Surrogate-model predictions

estimated r2SCAN+rVV10 gives MgGeN₂ (100) with a Ti (0001) overlayer (remark: this method failed a lab check: work of separation) a work of separation per unit area of 3.25 J/m².
estimated r2SCAN+rVV10 predicts that W₅Si₃ (101) with a Rh (111) overlayer has a work of separation per unit area of 5.36 J/m².
estimated r2SCAN+rVV10 predicts that Pnma YAlO3(001) on Pca21 ZrO2(110) has a work of separation per unit area of 2.41 J/m².
estimated r2SCAN+rVV10 gives a Ba (110)/Co-terminated FeSi-structured CoSi (111) stack (remark: this method has passed no lab check, and failed one on pairs that react) an interface separation energy of 2.2 J/m².
estimated r2SCAN+rVV10 predicts that KBr (110) with a Cu₃TaTe₄ (110) overlayer has a work of separation per unit area of 0.45 J/m².
estimated r2SCAN+rVV10 gives LaLuO₃ (100) with a cubic GeTe (110) overlayer a work of separation per unit area of 1.04 J/m².
estimated r2SCAN+rVV10 predicts that Sr₃Sn₂O₇ (100) with a TbMg (100) overlayer (remark: this method failed a lab check: work of separation) has a work of separation per unit area of 1.64 J/m².
estimated r2SCAN+rVV10 predicts that TaP (001) with a ScGe (111) overlayer has a work of separation per unit area of 3.64 J/m².
estimated r2SCAN+rVV10 gives Pnma PdSi(011) on Pnma Cd2GeAs4(001) (remark: this method failed a lab check: work of separation) a work of separation per unit area of 1.15 J/m².
estimated r2SCAN+rVV10 gives hexagonal Co (10-11) with a TiSi₂ (010) (Fddd) overlayer a work of separation per unit area of 3.59 J/m².
estimated r2SCAN+rVV10 gives WS₂ (0001) with a LiZnP (110) overlayer a work of separation per unit area of 0.34 J/m².
estimated r2SCAN+rVV10 gives AgScSe₂ (10-10) with a RbF (100) overlayer a work of separation per unit area of 0.2 J/m².